Surrogate-model predictions

Q: What does ML-estimated hybrid DFT (HSE06) give for Ba on Hf's site next to interstitial Be in monoclinic HfO2 (P21/c)?
A: The E_bind (positive = bound) for (Ba_{Hf}-Be_{i})^{2+} formed from Ba_{Hf}^{0} + Be_{i}^{2+} is 0.41 eV.

Q: What does ML-predicted hybrid DFT (HSE06) give for the (Na_{Ga}–Na_{i}) defect complex in wurtzite gallium(III) nitride?
A: The E_bind (positive = bound) for (Na_{Ga}-Na_{i})^{0} formed from Na_{Ga}^{-} + Na_{i}^{+} is 0.98 eV.

Task: estimate the estimated hybrid DFT (HSE06) result for the (Li_{Al}–F_{i}) defect complex in theta-aluminium oxide (C2/m, no. 12).
Answer: E_bind (positive = bound) for (Li_{Al}-F_{i})^{-} formed from Li_{Al}^{-} + F_{i}^{0} 1.5 eV